{"compound": "PuC₁₀O₂N₂H₁₀Br₄", "space_group": "P1̄", "method": "ML-r2SCAN+rVV10", "B0 [GPa]": 15.3}